According to an ML model of a learned potential, amorphous Ge54S29Te17 has a mass density of 4.36 g cm⁻³. According to ML-r²SCAN+rVV10, amorphous Zn-Hf-Lu-Si-O (cation ratio Zn:Hf:Lu:Si = 39:29:22:10) (remark: a learned potential made the glass) has a mass density of 7.48 g cm⁻³.